The following values are all machine-learning estimates of the named functional's results, rather than calculations or measurements. Some random noise has been added.

The table lists the ML-estimated r2SCAN segregation energy (best interface site versus semiconductor bulk, negative values favour pile-up) for the F interstitial at the interface of Sb on Si(111) (remark: an idealized interface) as -1.53 eV.
Within the ML-estimated r2SCAN approximation, the segregation energy (best interface site versus semiconductor bulk, negative values favour pile-up) for the Nb interstitial located at the SiGe(001)/VSi2 (CrSi2 type) boundary (remark: an idealized interface) takes the value -2.8 eV.
Within ML-estimated r2SCAN, the segregation energy per dopant atom for the amorphous Si0.6Ca0.4O1.16N0.29/SiGe(001) heterointerface hosting substitutional Sb on the Si site (remark: an idealized interface; a learned potential made the glass) comes to -0.4 eV.
In ML-estimated r2SCAN, the interface segregation energy (referenced to the dopant inside the semiconductor, negative if the best interface site attracts it) associated with a substitutional C atom at the plane of contact between Fe3Si and Si(111) (remark: an idealized interface) is 0.4 eV.
